Estimates, from a fitted model

For each compound: ML-estimated bandgap [eV]; ML-estimated electronic permittivity; ML-estimated thermal conductivity [W/m·K]; ML-estimated nanoindentation hardness [GPa]; ML-estimated highest optical phonon frequency [cm⁻¹]
EuCe0.8Nd0.2CuS3, 1.70, 7.2, 1.10, 2.46, 310
Sr3Ca16TiS21, 3.34, 4.75, 3.45, 3.30, 320
Zn0.967Mg0.04Se0.945As0.049, 2.51, 6.1, 5.9, 1.80, 260
Lu3Nb3Al2HgO16, 3.62, 4.40, 1.42, 10.4, 910
BaAg2Te2, 1.48, 8.3, 0.465, 0.90, 140
Li0.97Zn0.03Ge1.95Ga0.05N3, 3.82, 4.53, 18.4, 13.4, 860
B0.98Al0.02P, 2.15, 8.5, 207, 26.2, 810
Ag4PbS3, 1.10, 9.6, 0.257, 0.62, 270
Dy2S2.8Se0.2, 2.64, 6.6, 1.50, 3.57, 340
TlInO2, 2.38, 5.8, 2.93, 3.05, 510
Li6Tb6W4I2O29, 3.47, 4.11, 1.27, 5.7, 890
Rb2Sn(FeO3)2, 2.26, 3.63, 3.04, 4.41, 730
Ti0.97Nb0.03Se2, 0.08, 15.2, 3.70, 1.42, 310
MgCd3Se4, 2.28, 5.5, 3.23, 1.07, 280
Mn0.94Ni0.06V2TeO7, 1.92, 4.61, 1.84, 5.8, 890
Rb2PdSe10, 1.47, 7.3, 0.77, 0.94, 280
SnTeSe0.02S0.98, 0.95, 10.5, 1.32, 1.03, 310
Sb0.42La0.58SeI, 1.63, 7.7, 0.491, 1.07, 220
HgInPSe, 0.65, 10.0, 1.89, 1.88, 330
RbCu2AuO2, 1.92, 4.71, 1.05, 2.09, 640
Pb0.79Sn0.21Se0.9Te0.1, 0.10, 27.1, 0.90, 0.54, 65
Nd1.2Gd0.8O3 [Ia-3], 5.02, 3.90, 4.12, 7.0, 580
Tm2O2(SiF2), 2.81, 4.59, 3.05, 7.9, 700
Al0.77In0.23As0.81P0.19 [F-43m], 2.17, 8.5, 9.1, 5.5, 410
Rb1.4Li0.6PtF6, 3.15, 2.29, 1.03, 1.88, 610
Y(CuS)3, 1.67, 8.2, 1.33, 2.73, 330
TlSbPbS1.7Se1.3, 0.87, 13.2, 0.492, 0.484, 240
Cd4SiO6, 3.03, 3.93, 3.71, 5.8, 840
Ce(BTe2)3, 1.07, 9.4, 1.81, 2.69, 750
Bi2MnFeO6, 1.62, 6.7, 2.08, 5.8, 650
Cs2Ba3S4, 3.71, 4.03, 0.86, 1.02, 230
Cs4PtI6 [P4/mnc], 2.02, 3.50, 0.402, 0.57, 160